Surrogate-model predictions for known or invented materials:

Crystal  Space group  Case  Functional  Remark  Result
monoclinic LiAg₂SbTeS₃  Pc, No. 7  -  ML-r2SCAN  -  bulk modulus K 37 GPa
amorphous As19Mg16Te65  -  -  ML-r2SCAN+D3  a learned potential made the glass  formation energy E_f -0.1 eV per atom
silicon strontium oxynitride glass (Si₀.₅₅Sr₀.₄₅O₀.₇₇₅N₀.₅₁₇)  -  -  ML-r2SCAN  a learned potential made the glass  formation energy E_f -2.3 eV per atom
C8H20Br2N2  P21/c  -  ML-r2SCAN+rVV10  -  shear modulus 6 GPa
orthorhombic La₁₇Mg₃In₁₀Mo₂  P2₁2₁2₁, No. 19  -  ML-r2SCAN  -  unscreened plasma frequency 1.2 eV
tetragonal MgZrN₂  I4₁/amd, No. 141  Ni atom occupying a Mg lattice site  ML-r2SCAN with HSE06 band edges  further charges may be stable  (+1/0) thermodynamic transition level above the valence band edge 0.5 eV
trigonal Na₂IrCuH₆(011̄2) slab  P3̄m1, No. 164  -  an ML model of the study of adsorption in HSE06 (starting from r2SCAN's structures)  -  HSE06 adsorption energy of CO -0.4 eV
orthorhombic CuPt  Pmma, No. 51  -  ML-PBEsol  -  room-temperature resistivity 6 μΩ·cm